Estimates for ideal, clean interfaces

Within ML-predicted r2SCAN+rVV10, cubic Ti₃InN(100) with a hexagonal AuSn(101̄0) overlayer is found to have a work of separation of 2.29 J/m². Within ML-predicted r2SCAN+rVV10, cubic AlSb(110) with an orthorhombic V₆Si₅(110) overlayer (remark: this method failed a lab check: work of separation) is found to have a work of separation of 1.73 J/m². cubic Ir₂P(100) with a tetragonal TiH₂(101) overlayer was studied in ML-predicted r2SCAN+rVV10, where its work of separation equals 4.55 J/m². cubic FeCo(110) with a cubic Ir₂P(100) overlayer was studied in ML-predicted r2SCAN+rVV10, where its work of separation equals 5.07 J/m².